These calculated values have been blurred a little, so none is exact

ferroelectric orthorhombic HfO2, Ti–Sr complex (Ti_Hf–Sr_Hf) / approximate hybrid DFT (HSE06) (remark: the host may rearrange around Sr_Hf–Ti_Hf(0)) / transition level (0/-2) above Ev 1.46 eV